{"compound": "Fe3AgMg8(PO4)8", "space_group": "P-1", "method": "ML-PBE0", "saturation magnetization [T]": 0.078}